{"compound": "CeMn2CrN", "space_group": "R3, rhombohedral", "method": "ML-r2SCAN", "volume-normalized absorption cross section of a small nanosphere in water (400–700 nm) [μm²/μm³]": 15}